Estimated by a model fitted to DFT

Formula; Symmetry; System; Theory; Remark; Result
silicon (Si); -; Pd at a substitutional site next to B at a substitutional site (Pd_Si–B_Si); estimated HSE06; -; binding energy (positive if they attract) (between neutral defects) 0.8 eV
rutile tin dioxide; -; interstitial Mo diffusion, q = +2; ML-predicted r2SCAN; -; migration barrier 1.32 eV
diamond-cubic Ge; Fd-3m; interstitial Cl next to interstitial Na; ML-predicted HSE06; -; binding energy (positive if they attract) (Fermi level at the conduction band's bottom) 0.43 eV
monoclinic HZO (HfZrO4); Pc; Co interstitial next to a Na dopant on a Hf site (Co_i–Na_Hf), alloy in an ordered configuration; ML-estimated HSE06; shallow levels aren't counted; transition level above valence band (+1/0) 1.49 eV
zinc oxide (ZnO); -; Ga dopant on a Zn site next to a C dopant on an O site (Ga_Zn–C_O); ML-predicted HSE06; -; binding energy (positive if they attract) (C_O(0) + Ga_Zn(+1) → C_O–Ga_Zn(+1)) 0.18 eV
tetragonal strontium titanate; -; interstitial Ge diffusion, q = +2; ML-r2SCAN; -; migration barrier 1.02 eV
anatase TiO2; I41/amd; interstitial Cu next to interstitial Cu; ML-predicted HSE06; -; binding energy (positive if they attract) (Cu_i(+1) + Cu_i(+1) → Cu_i–Cu_i(+2)) 0.16 eV
monoclinic HfO2; P21/c; Mn on Hf's site next to N on O's site; surrogate HSE06; shallow levels aren't counted; transition level above valence band (-1/-2) 2.43 eV
magnesium oxide (MgO); -; Br dopant on an O site next to an Al dopant on a Mg site (Br_O–Al_Mg); estimated HSE06; shallow levels aren't counted; transition level above valence band (+2/0) 5.66 eV
zinc-blende InP; F-43m; B on In's site next to Cd on In's site; ML-HSE06; -; binding energy (positive if they attract) (between neutral defects) 0.04 eV
tetragonal zirconia; -; interstitial Ta diffusion, q = +5; estimated r2SCAN; -; migration barrier 2.99 eV
CuAu-type InGaAs2; -; Ni interstitial next to a Co interstitial (Ni_i–Co_i), alloy in an ordered configuration; ML-estimated HSE06; -; binding energy (positive if they attract) (Co_i(+1) + Ni_i(0) → Co_i–Ni_i(+1)) 0.2 eV